Estimates, from a fitted model

Columns: ML-estimated high-frequency relative permittivity; ML-estimated thermal conductivity [W/(m K)]; ML-estimated volume per atom [Å³]; ML-estimated band gap [eV]; ML-estimated melting temperature [K]
Ti3NiF14, 2.4, 2.0, 13.3, 4.09, 789
SrLaErO₄, 4.0, 1.7, 15.6, 5.25, 2301
RbAl3, 17, 10, 26, 0.90, 958
Pb₃PdNb₂O₉, 6.4, 1.3, 13.9, 1.96, 1448
SrW₂O₆, 4.6, 4.7, 13.6, 1.72, 1605
Tb3Mg2V3S14, 7.4, 1.1, 20, 1.24, 1358
KNaMoO₄, 2.8, 2.1, 16.2, 4.56, 1069
NaZnTeF₇, 2.3, 0.9, 14.1, 5.79, 699